Estimates for ideal, clean interfaces

P42/nmc Nb4O5(100) on P4/mmm MnPt(110) by surrogate r2SCAN+rVV10 → work of separation 3.03 J/m²
fcc Ni(111) on D022 NbGa₃(101) by surrogate r2SCAN+rVV10 → work of separation 3.58 J/m²
cubic Tl₂PtCl₆(110) on cubic OsSi(110) by surrogate r2SCAN+rVV10 → work of separation 0.9 J/m²
I-42d AgInSe2(110) on P63/mmc WSe2(0001) by surrogate r2SCAN+rVV10 → work of separation 0.23 J/m²
rhombohedral Bi(0001) on orthorhombic CrB(111) by surrogate r2SCAN+rVV10 → work of separation 1.22 J/m²
hexagonal ZrB₂(101̄1) on cubic Cu₃Au(111) by surrogate r2SCAN+rVV10 → work of separation 3.21 J/m²
orthorhombic Cr₃C₂(001) on hexagonal WC(101̄1) by surrogate r2SCAN+rVV10 → work of separation 5.37 J/m²
Si-ended W₅Si₃(110)/Os(0001) interface by surrogate r2SCAN+rVV10 (remark: this method has passed no lab check, and failed one on pairs that react) → work of separation 4.17 J/m²
rhombohedral BaGeF₆(101̄0) on rock-salt KI(110) by surrogate r2SCAN+rVV10 → work of separation 0.39 J/m²
I-42d CdSnP2(100) on Fm-3m BaO(100) by surrogate r2SCAN+rVV10 → work of separation 0.32 J/m²
Pm-3m NiAl(110) on Pmn21 AgCd2GaS4(010) by surrogate r2SCAN+rVV10 (remark: this method failed a lab check: work of separation) → work of separation 1.18 J/m²
P21212 Pd7Se4(010) on Pm-3m Cu3Au(100) by surrogate r2SCAN+rVV10 → work of separation 2.69 J/m²
hexagonal TiSe(101̄0) on orthorhombic Si₂CN₄(100) by surrogate r2SCAN+rVV10 (remark: this method failed a lab check: work of separation) → work of separation 1.2 J/m²
D03 LaMg₃(100) on orthorhombic Y₃Ge₄(001) by surrogate r2SCAN+rVV10 → work of separation 2.08 J/m²
P-3m1 Ta2C(10-10) on Pnma BaCu2Se2(001) by surrogate r2SCAN+rVV10 (remark: this method failed a lab check: work of separation) → work of separation 3.54 J/m²
tetragonal Ba₂ZrO₄(001) on rhombohedral Sr₂NI(0001) by surrogate r2SCAN+rVV10 → work of separation 0.21 J/m²
η′-Cu₆Sn₅(100) on bcc Li(110) by surrogate r2SCAN+rVV10 → work of separation 1.76 J/m²
rock-salt TbAs(100) on orthorhombic SrZrO₃(010) by surrogate r2SCAN+rVV10 (remark: this method failed a lab check: work of separation) → work of separation 1.64 J/m²
tetragonal V₃B₂(201) on half-Heusler YPtSb(110) by surrogate r2SCAN+rVV10 (remark: this method failed a lab check: work of separation) → work of separation 2.7 J/m²
orthorhombic AuSn₄(001) on tetragonal Ta₂Se(001) by surrogate r2SCAN+rVV10 → work of separation 0.49 J/m²
cubic NiAl(110) on tetragonal ZrH₂(101) by surrogate r2SCAN+rVV10 → work of separation 2.42 J/m²
cubic NdSe(100) on fcc Al(100) by surrogate r2SCAN+rVV10 → work of separation 1.32 J/m²
hexagonal Sm(0001) on hexagonal GaN(101̄0) by surrogate r2SCAN+rVV10 (remark: this method failed a lab check: work of separation) → work of separation 2.83 J/m²
rhombohedral RbTbSe₂(0001) on rhombohedral YOF(0001) by surrogate r2SCAN+rVV10 → work of separation 0.15 J/m²
P63/mmc Ti3Al(0001) on P6/mmm BaAg5(0001) by surrogate r2SCAN+rVV10 → work of separation 2.86 J/m²
cubic GaN(110) on marcasite-type OsSb₂(110) by surrogate r2SCAN+rVV10 → work of separation 1.65 J/m²
cubic CdTe(100) on cubic KTaO₃(100) by surrogate r2SCAN+rVV10 → work of separation 0.36 J/m²
Pm-3m YZn(110) on Pmc21 InGaN2(010) [wurtzite (10-10)] by surrogate r2SCAN+rVV10 (remark: this method failed a lab check: work of separation) → work of separation 2.62 J/m²
I4/m Nb4N5(100) on Cmcm YSi(111) by surrogate r2SCAN+rVV10 → work of separation 2.1 J/m²
fcc Pt(111) on hexagonal CdSe(112̄0) by surrogate r2SCAN+rVV10 (remark: this method failed a lab check: work of separation) → work of separation 1.66 J/m²
orthorhombic W₂C(101) on hexagonal ScB₂(101̄1) by surrogate r2SCAN+rVV10 → work of separation 4.21 J/m²
I4/mmm Sr2ZnN2(001) on Cmc21 BaZnF4(110) by surrogate r2SCAN+rVV10 → work of separation 1.06 J/m²